Machine-learning estimates, not calculations

4H-SiC [P63mc], nearest-neighbor pair of Mn at a C site and As at a Si site; estimated HSE06; pair binding energy at total charge 0 1.32 eV